We used a machine-learned model to estimate what the named method would give for every value below; these are not calculations or measurements. Some random noise has been added.

Turning to the S_i defect at the boundary between Ge(111) and a film of Lu3Si5 (AlB2 type with ordered vacancies) (remark: an idealized interface), the surrogate r2SCAN dopant segregation energy amounts to about -3.46 eV.
For substitutional Te sitting between the amorphous Zn0.7Zr0.3O1.3 film and the Si(001) surface (remark: an idealized interface; a learned potential made the glass), the segregation energy at the surrogate r2SCAN level of theory is -1.2 eV.
With exchange and correlation described by surrogate r2SCAN, the segregation energy (best interface site versus semiconductor bulk, negative values favour pile-up) for one N atom in an interstitial position at the plane of contact between Pb and Si(001) (remark: an idealized interface) is -2.12 eV.
For an extra Nb atom between lattice sites at the Ge(110) face beneath a layer of MoSi2 (remark: an idealized interface), the segregation energy (negative when the best interface site is more stable than a site inside the semiconductor) expected from surrogate r2SCAN is -2.1 eV.
Within the surrogate r2SCAN approximation, the interface segregation energy (referenced to the dopant inside the semiconductor, negative if the best interface site attracts it) for interstitial F at the interface of amorphous Al2O3 on Si3Ge(001) (remark: an idealized interface; a learned potential made the glass) takes the value -2.4 eV.
With surrogate r2SCAN, the interface segregation energy (lowest-energy interface site minus semiconductor bulk site) for Si on the Ge sublattice at the interface that Ge(111) forms with Ni2Si (remark: an idealized interface) is 0.36 eV.
Q: What is the surrogate r2SCAN bulk-to-interface segregation energy for Ge on the Si sublattice sitting between the LaGe (relaxed from COD 7222537) film and the Si(111) surface (remark: an idealized interface)? A: -0.3 eV.
For reference, the surrogate r2SCAN segregation energy (minimum dopant energy over interface sites minus its energy within the semiconductor) for an interstitial Na atom at the interface of SiGe(001) with an overlayer of Pt3Si (cementite type) (remark: an idealized interface) is -0.9 eV.
